# Output of a DFT surrogate

| formula | symmetry | theory | spin-splitting energy ΔE (VB) [meV] |
|---|---|---|---|
| RbCl6 | P-1 | ML-r2SCAN + SOC | 0.00 |